Within ML-HSE, La2IrPdSb2 (space group No. 187) is found to have a predicted electronic band gap of 0.00 eV.
Within ML-HSE, Cd2BeO3 (space group Cmcm) is found to have a predicted electronic band gap of 1.93 eV.